Estimated by a model fitted to DFT

formula & functional & remark & work of separation [J m-2] \\
\hline
fluorite-structured SrF$_2$(111) with a Cu(111) overlayer & estimated r²SCAN+rVV10 & this method failed a lab check: a work of adhesion's change between two substrates & 0.4 \\